Neural-network predictions for known or invented materials

With ML-r²SCAN+rVV10 with HSE06 band edges, we obtain for P-4m2 AlInP2(001) [zincblende (100)] on P-3m1 PtS2(0001) a valence-band edge of AlInP2 above that of PtS2 of 0.39 eV.
Calculations on SnCeTl2S4 (Cm) with ML-r²SCAN+rVV10 yield a me* of 12.5 m_e.
Calculations on PbPSeN2 (C2/m) with ML-HSE06 yield an optical permittivity ε_opt of 6.59.
Calculations on amorphous Si78Zr22 oxynitride with 40% N with ML-r2SCAN (remark: a learned potential made the glass) yield a total dielectric constant (electronic + ionic) of 8.8.
With ML-r²SCAN+rVV10, we obtain for (In2O3)0.227(ZnO)0.331(WO3)0.233(GeO2)0.209 glass (remark: a learned potential made the glass) a density (d) of 6.22 g/cm3.
With ML-r2SCAN, we obtain for Ag14Mg8Th7SeS28 (C2) a predicted energy band gap of 1.79 eV.
With ML-r2SCAN, we obtain for Fe78Ge5Si17 glass (at.%) (remark: a learned potential made the glass) a ΔEf of -0.04 eV atom⁻¹.
Calculations on In0.3125Al0.3125Ga0.375As/In0.4375Al0.5625As on InP(001) with ML-HSE06 + SOC (remark: this method failed a lab check) yield a valence-band edge of In0.3125Al0.3125Ga0.375As above that of In0.4375Al0.5625As of 0.20 eV.